Machine-learning estimates for known or invented materials:

We ran ML-HSE06 on the Cl_O defect in orthorhombic SrSnO₃ in Pnma, #62 (remark: further charges may be stable) and found that its donor level (1+/0) above Ev is 3.56 eV.

When SrZrO3/BaHf0.75Sn0.25O3 on LaScO3(001) is calculated with an ML model of a dielectric-dependent hybrid+SOC (remark: this method failed a lab check), the valence band offset Ev(first layer) − Ev(second layer) is 0.01 eV.

When amorphous gallium barium oxynitride (Ba/(Ga+Ba) = 0.28, N/(N+O) = 0.45) is calculated with ML-r²SCAN (remark: a learned potential made the glass), the static dielectric constant is 14.1.

We ran ML-r²SCAN on GaPd on a HfO₂ substrate (remark: a learned potential made the glass) and found that its unrelaxed work of adhesion is 0.89 J m⁻².

We ran ML-r2SCAN+rVV10 on Li2NiOF2 in P4/nmm and found that its conduction-band effective mass is 4.0 m0.

When orthorhombic RaPtS₂(110) surface in Cmcm, #63 (from the bulk band edges) is calculated with ML-HSE06, the ionization potential is 3.57 eV.

We ran ML-r2SCAN with HSE06 band edges on the O_F defect in rhombohedral BaSnF₆ in R-3, #148 (remark: further charges may be stable) and found that its acceptor level (0/1-) above Ev is 4.54 eV.

When N on S's site in Ag2HgSnSe3S in Cm (in the growth that favours it most) is calculated with ML-r2SCAN with HSE06 band edges (remark: further charges may be stable), the midgap formation energy is 3.57 eV.

When monoclinic CeMoB₄ in Pm, #6 is calculated with ML-r²SCAN, the modulus of elasticity in shear is 187 GPa.

We ran ML-r2SCAN with HSE06 band edges on TiCr₂/CdS(0001) (remark: this method failed a lab check) and found that its Ec − EF at the interface is -0.20 eV.

We ran ML-r2SCANh on orthorhombic GeSeS in I2₁2₁2₁, #24 (remark: without LO-TO splitting) and found that its highest optical phonon frequency at Γ is 387 1/cm.

When orthorhombic AcLaMnAs₃(001) surface in Immm, #71 is calculated with ML-r²SCAN, the specific surface energy is 0.83 J m⁻².

When monoclinic TiO₂(11-1) surface in P2₁/c, #14 is calculated with ML-r2SCAN+rVV10, the ionization potential is 7.47 eV.

We ran ML-r2SCAN+rVV10 on rhombohedral CaLaNiSi in R3m, #160 and found that its bare plasma frequency ωpl is 2.91 eV.

We ran ML-r2SCAN+rVV10 on two-layer Be₂Tl₂Se₅ (remark: this method failed a lab check) and found that its W_sep is 0.318 J m⁻².

When Ba₃La on an Al₂O₃ substrate is calculated with ML-r²SCAN (remark: a learned potential made the glass), the unrelaxed work of adhesion is 2.64 J m⁻².